Rough figures, taken from calculations and perturbed at random

When O in interstitial configuration [0] in zinc-blende GaP is calculated with approximate r2SCAN, the migration barrier (in all three dimensions) is 1.92 eV.
When vacancy-mediated Si_Sn (V_Sn partner) in the -4 charge state in rutile SnO2 is calculated with approximate r2SCAN, the migration enthalpy (along [0 0 1]) is 2.13 eV.
We ran approximate r2SCAN on diffusing B interstitials in charge state -1 in silicon and found that its migration enthalpy (in all three dimensions) is 0.32 eV.
We ran approximate HSE06 on Zr_i in charge state +2 in Si3N4 in P63/m (β-phase, unpaired electrons: 2) and found that its kinetic barrier to long-range diffusion (along [0 0 1]) is 1.31 eV.
When diffusion of Ti-site vanadium via Ti vacancies in hcp Ti is calculated with approximate r2SCAN (remark: The search reached its limit of time before it had tried every likely hop, so a lower path is likelier than usual), the ΔE_m for 3D migration is 0.92 eV.
When Si on the Ta site paired with a Ta vacancy in TaN in P-6m2 (WC-type) is calculated with approximate r2SCAN, the migration energy (within the (0 0 1) plane) is 4.05 eV.
When interstitial F [-1] in LaAlO3 (rhombohedral) is calculated with approximate r2SCAN, the migration barrier (in all three dimensions) is 0.87 eV.
We ran approximate r2SCAN on Ge_i in the 0 charge state in ZnSe in F-43m (zinc-blende) and found that its kinetic barrier to long-range diffusion (in all three dimensions) is 0.37 eV.
When the +1 state of Au in interstitial configuration in wurtzite AlN is calculated with approximate r2SCAN, the rate-limiting migration barrier (within the (0 0 1) plane) is 1.07 eV.
We ran approximate r2SCAN on Mn(i) carrying total charge +2 in ZnS (zinc-blende, unpaired electrons: 5) and found that its migration barrier (in all three dimensions) is 1.35 eV.
When the C interstitial, q = -2 in Hf0.5Zr0.5O2 in hafnia's polar orthorhombic form, with Hf and Zr in alternate (001) planes is calculated with approximate r2SCAN, the migration barrier (along [1 0 0]) is 1.38 eV.
When the Ru interstitial in charge state +1 in CaF2 (fluorite-type, unpaired electrons: 3) is calculated with approximate HSE06 (remark: 1 of the search's elastic bands or relaxations gave no result, which could hide a lower path; r2SCAN's barrier changed by -0.36 eV from the smaller supercell to the larger, so it may not be converged in the cell's size), the rate-limiting migration barrier (in all three dimensions) is 2.7 eV.
We ran approximate r2SCAN on vacancy-mediated Zr diffusion in Al2O3 in C2/m (θ-phase, on Al's site, paired with a vacancy of Al, charge -2) and found that its migration barrier (along [0 1 0]) is 2.77 eV.
When La_Ga–V_Ga pair with charge -3 in wurtzite GaN is calculated with approximate HSE06, the migration barrier (within the (0 0 1) plane) is 2.85 eV.
When interstitially diffusing In, q = +3 in ZnO in P63mc (wurtzite) is calculated with approximate r2SCAN (remark: r2SCAN's barrier changed by +0.34 eV from the smaller supercell to the larger, so it may not be converged in the cell's size), the migration barrier (within the (0 0 1) plane) is 1.59 eV.
We ran approximate r2SCAN on migration of interstitial C in AlAs in F-43m (zinc-blende, charge -2) and found that its hopping barrier for long-range diffusion (in all three dimensions) is 0.77 eV.